Estimated by a model fitted to DFT

formula; method; remark; result
Pm-3m FeCo(110) on I4/mcm Co2B(110); ML-r2SCAN+rVV10; -; ideal work of separation (W_sep) 4.47 J m-2
Pm-3m ScPt(110) on Fm-3m Pt(100); ML-r2SCAN+rVV10; -; ideal work of separation (W_sep) 4.81 J m-2
film of Pm-3m PrCd (110) on Fd-3m Ge (100); ML-r2SCAN+rVV10; this method failed a lab check: work of separation; ideal work of separation (W_sep) 2 J m-2
film of Pa-3 CuS2 (100) on Pm-3m FeCo (110); ML-r2SCAN+rVV10; -; ideal work of separation (W_sep) 2.82 J m-2
I4/mcm V5Si3(100) on P6/mmm ScB2(10-11); ML-r2SCAN+rVV10; -; ideal work of separation (W_sep) 4.14 J m-2
film of Pm-3m LaPd3 (110) on P63/mmc C (0001); ML-r2SCAN+rVV10; -; ideal work of separation (W_sep) 0.75 J m-2
F-43m SiGe(110) on P4/nmm LaOF(100); ML-r2SCAN+rVV10; -; ideal work of separation (W_sep) 1.82 J m-2
Cu3Au (111)/baddeleyite-structured HfO2 (001); ML-r2SCAN+rVV10; this method failed a lab check: a work of adhesion's change between two substrates; separation work 0.91 J m-2
Pnma IrGe(001) on C2/c BiVO4(010); ML-r2SCAN+rVV10; this method failed a lab check: work of separation; ideal work of separation (W_sep) 1.17 J m-2
I4/mmm Ba2PbO4(001) on F-43m AlSb(100); ML-r2SCAN+rVV10; -; ideal work of separation (W_sep) 1.73 J m-2
film of P-6m2 InSe (0001) on P63mc CdS (0001)A; ML-r2SCAN+rVV10; -; ideal work of separation (W_sep) 0.28 J m-2
film of P-6m2 MoP (10-11) on P4/mmm PdHg (101); ML-r2SCAN+rVV10; -; ideal work of separation (W_sep) 2.46 J m-2
film of Pm-3m PaIr3 (111) on P4/mmm TiAlN2 (110) [rock salt (100)]; ML-r2SCAN+rVV10; -; ideal work of separation (W_sep) 2.64 J m-2
Pm-3m ScPd3(100) on Pca21 Bi2MoO6(100); ML-r2SCAN+rVV10; this method failed a lab check: work of separation; ideal work of separation (W_sep) 2 J m-2
P6/mmm VB2(10-11) on P63/mmc MnTe(10-12); ML-r2SCAN+rVV10; this method failed a lab check: work of separation; ideal work of separation (W_sep) 1.16 J m-2
film of Pm-3m NdHg (111) on P4/nmm BiOCl (001); ML-r2SCAN+rVV10; this method failed a lab check: work of separation; ideal work of separation (W_sep) 1.1 J m-2
film of P21/m MoTe2 (001) on C2/m MnPS3 (001); ML-r2SCAN+rVV10; this method failed a lab check: work of separation; ideal work of separation (W_sep) 0.28 J m-2
film of I41/amd Mo2N (100) on P4/mmm TiAlN2 (110) [rock salt (100)]; ML-r2SCAN+rVV10; -; ideal work of separation (W_sep) 4.13 J m-2
film of P-6m2 MoP (10-11) on Im-3m Ta (100); ML-r2SCAN+rVV10; -; ideal work of separation (W_sep) 4.37 J m-2
film of P-6m2 TaN (10-10) on Pnnm FeSe2 (001); ML-r2SCAN+rVV10; this method failed a lab check: work of separation; ideal work of separation (W_sep) 0.58 J m-2
film of Pm-3m ScPt (110) on P21/c Ca3WO6 (010); ML-r2SCAN+rVV10; this method failed a lab check: work of separation; ideal work of separation (W_sep) 1.87 J m-2
film of Pm-3m HfIr3 (100) on R-3 Pd20Te7 (01-12); ML-r2SCAN+rVV10; -; ideal work of separation (W_sep) 4.03 J m-2
film of Fm-3m KF (100) on I-43m Li3NbO4 (100); ML-r2SCAN+rVV10; -; ideal work of separation (W_sep) 0.46 J m-2
P42/m La2Pd2O5(100) on Cmcm BaPdS2(010); ML-r2SCAN+rVV10; -; ideal work of separation (W_sep) 1.2 J m-2
film of I41/amd WB (001) on F-43m InAs (100); ML-r2SCAN+rVV10; this method failed a lab check: work of separation; ideal work of separation (W_sep) 2.06 J m-2
Pm-3m LaPb3(111) on Pbcn Mo2C(101); ML-r2SCAN+rVV10; -; ideal work of separation (W_sep) 2.61 J m-2
film of Pm-3m SmRh (111) on Fm-3m Rb2PbCl6 (111); ML-r2SCAN+rVV10; this method failed a lab check: work of separation; ideal work of separation (W_sep) 2.52 J m-2
film of C2/m Ga4GeO8 (20-1) on R-3 CaPtF6 (11-20); ML-r2SCAN+rVV10; -; ideal work of separation (W_sep) 1.06 J m-2
Y(0001) on V-ended V3Si(001) (A15 structure); ML-r2SCAN+rVV10; this method has passed no lab check, and failed one on pairs that react; separation work 3.06 J m-2
film of I4/mcm Mo5Si3 (100) on I41/amd TbAsO4 (110); ML-r2SCAN+rVV10; this method failed a lab check: work of separation; ideal work of separation (W_sep) 1.38 J m-2
Fm-3m ErAs(100) on I4/mcm Hf2Si(211); ML-r2SCAN+rVV10; -; ideal work of separation (W_sep) 1.99 J m-2
Bi (0001)/PtCoO2 (11−20); ML-r2SCAN+rVV10; this method has passed no lab check, and failed one on pairs that react; separation work 1.2 J m-2